{"compound": "AgBiCuF6", "space_group": "C2/c, #15", "method": "ML-r²SCAN", "E_form [eV atom⁻¹]": -1.9}
{"compound": "Ba2I6KTl", "space_group": "R3, #146", "method": "ML-r2SCAN+rVV10", "E_form [eV atom⁻¹]": -1.7}